ML-r²SCAN predicts that Bi3Cu on amorphous HfO2 with 2 O/nm² between them (remark: a learned potential made the glass) has an unrelaxed Wad of 1.3 J m⁻².